# Neural-network predictions for possibly hypothetical materials (not calculations)

## triclinic ordered K0.25Li0.75GdTe2 (P1, triclinic)
ML-r²SCAN results
shear elastic modulus: 17.7 GPa

## triclinic Fr15Ge28H15N8Cl2F2 (P1, triclinic)
ML-r2SCAN+rVV10 results
m_h*: 3.9 m₀

## MgGaBH4Br4 (Cmmm)
ML-r2SCAN+rVV10 results
average electron effective mass: 0.58 m₀

## cubic MnMo (Fd-3m, cubic), Mo_Mn + Mn_Mo antisite pair, charge: 0
ML-r²SCAN results
formation energy of a pair of neighbouring anti-site defects: 0.14 eV

## BiRhF6 (R-3)
ML-r²SCAN results
estimated E_gap: 2.02 eV

## tetragonal GaLa2KSe5 (I4/mcm, tetragonal), Va_Se×, Se-rich
ML-r²SCAN results
formation energy E_f: 2.16 eV

## orthorhombic zinc aluminum selenide (Cmc21, orthorhombic)
ML-r²SCAN results
clamped-ion permittivity ε_∞ computed with the r2SCAN functional: 5.71

## fluorite-type PrH2(110) on top of rhombohedral KErS2(10-14), lattice match 2
ML-r2SCAN+rVV10 with HSE06 band edges results
remark: this method failed a lab check; 4f levels left out
n-type Schottky barrier: 0.27 eV

## triclinic Ti2Cu3Ge2Ru3 (P-1, triclinic)
ML-r²SCAN results
shear elastic modulus: 77 GPa

## orthorhombic Rb5SbO4F2 (Amm2, orthorhombic)
ML-r²SCAN results
average electron effective mass: 0.54 m₀

## melt-quenched amorphous (Ga2O3)0.266(HfO2)0.35(Al2O3)0.133(ZnO)0.252
ML-r²SCAN results
remark: a learned potential made the glass
zero-frequency dielectric constant: 13.1

## Pm-3m Ti3InN(100) on P6322 BaAl2O4(0001)
ML-r2SCAN+rVV10 results
remark: this method failed a lab check
ideal work of separation (W_sep): 2.43 J/m²